IrHf4Si3 in Pmm2 was studied in ML-r²SCAN, where its resistivity–mean free path product along the best axis equals 12.6 ×10⁻¹⁶ Ω m².
Ru2WP in P4/mmm was studied in ML-r²SCAN, where its resistivity–mean free path product along the best axis equals 8.9 ×10⁻¹⁶ Ω m².